According to ML-r2SCAN meta-GGA, a-HfSiO4 with a crystalline TiWC2 metal gate, interfacial oxygen 2 nm⁻² (remark: a learned potential made the glass; this method failed a lab check) has an effective work function (EWF) of 5.45 eV.